# Learned estimates of DFT results for known or invented materials (not first-principles results)

| Compound | Symmetry | System | Functional | Remark | Result |
|---|---|---|---|---|---|
| Li3BiO4 | Pmn2_1, orthorhombic | - | ML-DFT-r2SCAN | - | formation energy -1.64 eV per atom |
| LiBiS2 | C2/c, monoclinic | - | ML-r2SCANh | - | estimated band gap 1.48 eV |
| RhNb2C3 | P-3m1 | - | ML-DFT-r2SCAN | - | bulk modulus 297 GPa |
| amorphous Ge14As7Se70Te9 | - | - | ML-r2SCAN+rVV10 | a learned potential made the glass | formation energy -0.05 eV/atom |
| Ba8Rh3Pd | R-3m, rhombohedral | - | ML-r2SCAN+rVV10 | - | estimated band gap 0.00 eV |
| melt-quenched amorphous (B0.48In0.42Al0.1)2O3 | - | - | ML-r2SCAN+rVV10 | a learned potential made the glass | formation energy -2.30 eV/atom |
| Ba2GaGeP | P2_1/m, monoclinic | Mg_Ga center | ML-DFT-HSE06 | further charges may be stable | transition level above valence band (0/-1) 0.00 eV |
| bilayer NbOsS4 | - | - | ML-r2SCAN+rVV10 | this method failed a lab check | work of separation 0.370 J/m² |
| amorphous Al66Sr34 oxide | - | - | ML-DFT-r2SCAN | a learned potential made the glass | static dielectric constant 9.8 |
| AlPO4(10−12) covered by CoAl(110) | - | - | ML-r2SCAN+rVV10 | this method failed a lab check | work of separation 0.66 J/m² |
| Au3Be on a-ZrO2 | - | - | ML-DFT-r2SCAN | a learned potential made the glass | unrelaxed work of separation 1.81 J/m² |
| Mg0.1875Zn0.8125O/Mg0.1875Cd0.25Zn0.5625O on Mg0.375Zn0.625O(10−10) | - | - | ML-HSE06+SOC | this method failed a lab check | hole barrier from the first layer into the second -0.05 eV |
| ThSc3Ru4 | R-3m | - | ML-DFT-r2SCAN | - | formation energy -0.54 eV per atom |
| GaAs0.125Sb0.875/In0.6875Al0.3125As on GaAs0.5625Sb0.4375(001) | - | - | ML-HSE06+SOC | this method failed a lab check | hole barrier from the first layer into the second 0.87 eV |
| Ba8ZrCe7O24 | I4mm | Ba migration by the vacancy mechanism, charge: 2, path: the easiest | ML-HSE06 on a learned potential's paths | - | migration barrier 1.93 eV |
| NiAl15Sb12As4 | R3m, rhombohedral | - | ML-r2SCAN+rVV10 | - | estimated band gap 0.00 eV |
| orthorhombic Ge2ON2(110) on top of cubic LaAlO3(110) | - | - | ML-r2SCAN+rVV10 | this method failed a lab check | work of separation 1.86 J/m² |
| a-Ho2O3 gate dielectric on SiGe3 | - | - | ML-r2SCAN with hybrid band edges | a learned potential made the glass; this method failed a lab check; 4f levels left out | electron barrier 2.14 eV |
| Ba-doped Ru at 600 K | - | - | ML-DFT-r2SCAN | - | free energy of segregation to grain boundaries -1.92 eV |
| melt-quenched amorphous germanium-silicon-selenium-sulfur (46 at.% Ge, 15 at.% Si, 11 at.% Se and 28 at.% S) | - | - | ML-DFT-HSE06 | a learned potential made the glass | estimated gap without tail states 1.82 eV |
| melt-quenched amorphous tin-silicon-tellurium-selenium (11 at.% Sn, 18 at.% Si, 26 at.% Te and 45 at.% Se) | - | - | ML-r2SCAN with HSE06's shift | a learned potential made the glass; this method failed a lab check | estimated Tauc gap 1.05 eV |
| Hf6Ta6GeMoRu5 | P4/mmm | - | ML-DFT-r2SCAN | - | estimated band gap 0.00 eV |
| PbHf0.5Ge0.5O3/SrTi0.75Ge0.25O3 heterostructure, (001) orientation, at the in-plane lattice constant of SrTiO3 | - | - | an ML model of a dielectric-dependent hybrid+SOC | this method failed a lab check | electron barrier from the first layer into the second -0.23 eV |
| PbC4H8Cl2 | C2/m | - | ML-r2SCAN+rVV10 and HSE06 | - | electronic permittivity 3.21 |
| SrY2Si3O10 | P-1, triclinic | Li_Sr center | ML-DFT-HSE06 | further charges may be stable | transition level above valence band (0/-1) 0.98 eV |
| LaAlO3 | Pnma, orthorhombic | vacancy-mediated lanthanum self-diffusion, ion charge: 3, path: the easiest | ML-HSE06 on a learned potential's paths | - | migration barrier 4.27 eV |
| amorphous Si54Zr31P15 oxide | - | - | ML-r2SCAN+rVV10 | a learned potential made the glass | density 3.09 g/cm³ |
| GaAsSb (Sb content 31.25%)/Si heterostructure, (001) orientation, at the in-plane lattice constant of Si0.75Ge0.25 | - | - | ML-HSE06+SOC | this method failed a lab check | hole barrier from the first layer into the second 0.86 eV |
| NaYOsH6 | F-43m, cubic | - | ML-DFT-r2SCAN | - | bulk modulus 74 GPa |
| Ca9In2Ga4P12 | C2/c | La on Ca's site, in the growth that favours it most | ML-r2SCAN with HSE06 band edges | further charges may be stable | formation energy with Fermi level in mid gap 0.64 eV |
| Ag2In | Pnma, orthorhombic | neutral V_In center, at the In-rich extreme | ML-DFT-r2SCAN | - | formation energy 0.63 eV |
| Cs2GeSe2S | C2/m, monoclinic | - | ML-r2SCAN+rVV10 | - | estimated band gap 2.32 eV |